an ML model of a dielectric-dependent hybrid + SOC predicts that a β-(Al0.625Ga0.375)2O3/β-(Al0.75Ga0.25)2O3 heterostructure (substrate: β-Al0.5In0.25Ga1.25O3(001)) (remark: this method failed a lab check) has a CBM of the second layer relative to the first layer of 0.2 eV.
an ML model of a dielectric-dependent hybrid + SOC predicts that a Sr0.5Pb0.5Zr0.75Hf0.25O3/SrHfO3 heterostructure (substrate: KTaO3(001)) (remark: this method failed a lab check) has a CBM of the second layer relative to the first layer of 1.1 eV.